Q: What does ML-r2SCAN meta-GGA give for SrMg2In2 (I4/mmm)?
A: The modulus of hydrostatic compression is 38 GPa.

Task: estimate the ML-r2SCAN meta-GGA result for Ca4SnF10 (R3m) (at 300 K).
Answer: heat-capacity-weighted anharmonic linewidth-to-frequency ratio in percent 6.4

Q: What does ML-r2SCAN meta-GGA give for Sc2SnTe4 (R-3m)?
A: The crystal binding energy relative to isolated atoms is 4.0 eV atom⁻¹.

Q: What does ML-r2SCAN meta-GGA give for Ca4Mg2Si3Ge3P12 (P21) (at 300 K)?
A: The constant-volume heat capacity is 1.7 MJ/(m³ K).